compound  space group  method  predicted energy band gap [eV]
Ba3Zr3As4N2  P63/mmc, no. 194  ML-DD-RSH-CAM with spin-orbit coupling  0.26
BaMg5ZnGeS9  P1, no. 1  ML-DFT-HSE06  3.61
RbUO3Cl  P21/m, no. 11  ML-GW (G₀W₀@r²SCAN)  4.70
In31TcTe16O32  Cm  ML-DFT-HSE06  1.17